Estimates, from a fitted model

For each compound: ML-estimated formation enthalpy [eV/atom]; ML-estimated average volume per atom [Å³/atom]; ML-estimated Debye temperature [kelvin]; ML-estimated highest phonon frequency [cm-1]; ML-estimated thermal conductivity κ [W m⁻¹ K⁻¹]
Zn2SbBr7 is -0.89 31.7 130 252 0.59
Co2 Rb1 S10 V3 is -0.88 21.0 244 480 1.9
Pd4 Ti1 is -0.47 14.62 316 219 38
As1 N3 Sr2 is -0.79 15.72 385 883 4.1
Nb6 O17 Rb4 is -2.77 15.32 380 904 1.6
Cl1 F2 Na1 O2 is -1.02 14.66 257 960 1.1
orthorhombic Br2 Ca1 H4 O2 [Pbcn] is -1.51 15.57 236 2762 1.4
hexagonal Sn1 Ti4 [P6$_3$/mmc] is -0.30 17.73 350 273 4.0